Rough figures, taken from calculations and perturbed at random

monoclinic hafnium oxide, Oᵢ–Oᵢ center | approximate HSE06 hybrid DFT | (+/2+) charge transition level above the VBM: 1.05 eV
gallium arsenide (GaAs), Zn(Ga)–As(Ga) center | approximate HSE06 hybrid DFT | E_bind (neutral defects, isolated defects minus complex): 1.3 eV
alpha-quartz silica (#154), F(O)–C(Si) center | approximate HSE06 hybrid DFT | E_bind (C(Si)⁰ + F(O)⁻ ⇌ (C(Si)–F(O))⁻, isolated defects minus complex): 0.76 eV
aluminum nitride (AlN), Vac(Al)–Si(Al) center | approximate HSE06 hybrid DFT (remark: v_Al can rearrange into a lower defect) | E_bind (Si(Al)⁺ + Vac(Al)⁻ ⇌ (Si(Al)–Vac(Al))⁰, isolated defects minus complex): 0.79 eV
corundum (alumina), Oᵢ–C(Al) center | approximate HSE06 hybrid DFT (remark: the host may rearrange around C_Al–O_i(+3)) | (2+/3+) charge transition level above the VBM: 1.22 eV
InGaZnO4 (P2/m), Al on Zn's site next to Al on Zn's site, an ordered alloy | approximate HSE06 hybrid DFT | E_bind (Fermi level in the middle of the gap, isolated defects minus complex): -0.71 eV
fluorite-type calcium fluoride, La diffusing interstitially, triply positive | approximate r2SCAN meta-GGA | migration barrier in all three dimensions: 2.87 eV
2H-tungsten disulfide (#194), Hᵢ–Re(W) center | approximate HSE06 hybrid DFT (remark: the donor level of Re_W is probably too deep) | E_bind (Fermi level in the middle of the gap, isolated defects minus complex): 0.48 eV
ordered Hf₀.₅Zr₀.₅O₂ (#7), La(Hf)–Al(Zr) center, ordered alloy structure | approximate HSE06 hybrid DFT (remark: the host may rearrange around Al_Zr–La_Hf(0)) | (2−/0) charge transition level below the CBM: 4 eV
h-BN (P63/mmc), Al on B's site next to B on N's site | approximate HSE06 hybrid DFT | E_bind (Al(B)⁰ + B(N)⁻ ⇌ (Al(B)–B(N))⁻, isolated defects minus complex): 0.88 eV
4H-silicon carbide, N(C)–As(Si) center | approximate HSE06 hybrid DFT | (+/2+) charge transition level above the VBM: 1.95 eV
diamond cubic Si (Fd-3m), In on Si's site next to Sn on Si's site | approximate HSE06 hybrid DFT | E_bind (Fermi level at the valence band maximum, isolated defects minus complex): 0.06 eV
cadmium telluride (CdTe), Vac(Cd)–Vac(Cd) center | approximate HSE06 hybrid DFT (remark: v_Cd–v_Cd can rearrange into a lower defect) | (3−/2−) charge transition level above the VBM: 1.84 eV
β-Ga2O3 (C2/m), Zr on Ga's site next to interstitial O | approximate HSE06 hybrid DFT | E_bind (Fermi level in the middle of the gap, isolated defects minus complex): 0.62 eV
cubic yttrium oxide, Si(Y)–Hf(Y) center | approximate HSE06 hybrid DFT | E_bind (Hf(Y)⁺ + Si(Y)⁺ ⇌ (Hf(Y)–Si(Y))²⁺, isolated defects minus complex): -0.06 eV
zircon-type ZrSiO₄, Hᵢ–Hᵢ center | approximate HSE06 hybrid DFT | (2−/0) charge transition level above the VBM: 5.23 eV
ZnTe (F-43m), Cl migration by the vacancy mechanism, zinc-blende, on Te's site, paired with a vacancy of Te, charge +1 | approximate r2SCAN meta-GGA | migration barrier in all three dimensions: 1.91 eV
wurtzite beryllium oxide, Vac(O)–Vac(O) center | approximate HSE06 hybrid DFT | (−/0) charge transition level above the VBM: 8.13 eV
alpha-quartz germanium dioxide, Vac(O)–Hf(Ge) center | approximate HSE06 hybrid DFT | E_bind (Hf(Ge)⁰ + Vac(O)²⁺ ⇌ (Hf(Ge)–Vac(O))²⁺, isolated defects minus complex): 1.31 eV
C54 titanium disilicide, vacancy-assisted diffusion of substitutional In on Ti sites | approximate r2SCAN meta-GGA | migration energy along [1 0 1]: 4.29 eV
rutile (titanium dioxide), Hᵢ–Mg(Ti) center | approximate HSE06 hybrid DFT (remark: sensitive to the host's soft mode; the host may rearrange around Mg_Ti–H_i(+2); the host may rearrange around Mg_Ti–H_i(+1)) | (+/2+) charge transition level above the VBM: 0.62 eV
monoclinic zirconia, N(O)–Ga(Zr) center | approximate HSE06 hybrid DFT | E_bind (Ga(Zr)⁻ + N(O)⁵⁺ ⇌ (Ga(Zr)–N(O))⁴⁺, isolated defects minus complex): 3.02 eV
wurtzite GaN (P63mc), C on N's site next to interstitial F | approximate HSE06 hybrid DFT (remark: C_N–F_i can rearrange into a lower defect; F_i can rearrange into a lower defect) | E_bind (C(N)⁻ + Fᵢ⁻ ⇌ (C(N)–Fᵢ)²⁻, isolated defects minus complex): -0.56 eV
hexagonal La2O3 (P-3m1), Hf on La's site next to N on O's site | approximate HSE06 hybrid DFT (remark: a level of Hf_La–N_O(-1) may be missing) | (−/0) charge transition level below the CBM: 0.17 eV
c-indium oxide, Mo(In)–Al(In) center | approximate HSE06 hybrid DFT | (2+/3+) charge transition level above the VBM: 1.6 eV
zinc-blende ZnS (F-43m), vacancy of S next to a vacancy of S | approximate HSE06 hybrid DFT | E_bind (Vac(S)⁰ + Vac(S)⁰ ⇌ (Vac(S)–Vac(S))⁰, isolated defects minus complex): -0.11 eV
cuprite cuprous oxide, Ni diffusing interstitially, net charge 0 | approximate HSE06 hybrid DFT (remark: At the highest saddle the closed shell isn't the lowest electronic state) | migration barrier in all three dimensions: 1.08 eV
zinc-blende boron arsenide, C(As)–C(As) center | approximate HSE06 hybrid DFT | E_bind (neutral defects, isolated defects minus complex): 0.06 eV
cubic scandium oxide (#206), Hᵢ–Vac(O) center | approximate HSE06 hybrid DFT (remark: the atom fills the vacancy) | E_bind (Vac(O)²⁺ + Hᵢ⁻ ⇌ (Vac(O)–Hᵢ)⁺, isolated defects minus complex): 2.66 eV
zinc selenide (ZnSe), Li diffusing interstitially, singly positive | approximate r2SCAN meta-GGA | migration barrier in all three dimensions: 0.47 eV
GaP (F-43m), H migration by the interstitial mechanism, zinc-blende, charge -1 | approximate HSE06 hybrid DFT | migration barrier in all three dimensions: 0.86 eV
zircon-type hafnium silicate, Y(Hf)–N(O) center | approximate HSE06 hybrid DFT | E_bind (N(O)⁰ + Y(Hf)⁻ ⇌ (N(O)–Y(Hf))⁻, isolated defects minus complex): -0.12 eV